According to ML-r2SCAN shifted to the HSE06 gap, Ge<sub>2</sub>Ru<sub>2</sub>SeS (P2<sub>1</sub>/c, monoclinic) has a static electronic birefringence of 0.33.
According to ML-r2SCAN shifted to the HSE06 gap+SOC, Cs<sub>3</sub>PbCl<sub>4</sub>F<sub>13</sub> (P4/nmm, tetragonal) has a static electronic birefringence of 0.147.
At the ML-r2SCAN+rVV10 shifted to the HSE06 gap level, monoclinic BaCuTaS₄ (P2₁/m) shows a static electronic birefringence of 0.191.
At the ML-r2SCAN+rVV10 shifted to the HSE06 gap level, Ca<sub>2</sub>OSe (P4/nmm, tetragonal) shows a static electronic birefringence of 0.059.